# Values estimated by a neural network for materials that may not exist (not simulated directly)

Calculations on orthorhombic SrCaSi(100) grown on cubic GaAs(110) with ML-r²SCAN+rVV10 with HSE06 band edges yield a valence band offset Ev(film) − Ev(substrate) of 0.33 eV.
Calculations on C substituting for As (C_{As}) in IrAs₃ (iridium triarsenide) (Im3̄) (under the most favorable growth conditions for the defect) with ML-r²SCAN with HSE06 band edges (remark: further charges may be stable) yield an E_form (EF at midgap) of 3.22 eV.
With ML-r²SCAN+rVV10 on a learned potential's paths, we obtain for P diffusion via vacancies in As₈P₄O₂₅ (Pmm2) (ion charge: 2, path: the easiest) a barrier height for migration of 2.18 eV.
Calculations on the (0001) surface of In2Ge2S3 (R-3m) with ML-r²SCAN+rVV10 yield a surface energy per unit area of 0.20 J m-2.
Calculations on the (104̄) surface of AgSi₂ (P2₁/c) (from the bulk band edges) with ML-r2SCAN meta-GGA yield a VBM depth below vacuum of 4.82 eV.
With ML-r2SCAN meta-GGA, we obtain for Ti₂GaAgO₆ (P2/m) a high-frequency dielectric constant ε∞ of 4.95.
Calculations on Immm Nb3B4(001) on R-3m Ba3As2O8(0001), fit 2 with ML-r²SCAN+rVV10 with HSE06 band edges (remark: this method failed a lab check) yield a Schottky barrier Φn of 0.52 eV.
With ML-r2SCAN meta-GGA, we obtain for VGa₂CuN₄ (P3̄m1) a compression modulus of 212 GPa.
With ML-r2SCAN meta-GGA, we obtain for a-AlSiTaON (24.7 at.% Al, 14.6 at.% Si, 1.2 at.% Ta, 39.9 at.% O and 19.6 at.% N) (remark: a learned potential made the glass) a static dielectric constant ε0 of 8.5.
With ML-RPBE, we obtain for the (0001) surface of Cu₄₂Ni₅Sr (P3̄m1) a ΔE_ads(CO) at the RPBE level of -0.91 eV.
With ML-r2SCAN meta-GGA, we obtain for a crystalline YWN₂ gate electrode on a-ZrO₂ (remark: a learned potential made the glass) an ideal work of separation with unrelaxed surfaces of 2.67 J m-2.
Calculations on Rh₃Te₂/AlGaN₂(0001̄) with ML-r²SCAN with HSE06 band edges (remark: this method failed a lab check) yield a Schottky barrier Φn of 2.89 eV.